Surrogate-model predictions

* P21/m TiS3(10-1) on Fm-3m K2Te(110): ML-predicted r2SCAN+rVV10 work of interfacial separation 0.38 J m-2
* film of cubic Co2FeAl(110) on hexagonal SrAg5(0001): ML-predicted r2SCAN+rVV10 work of interfacial separation 2.53 J m-2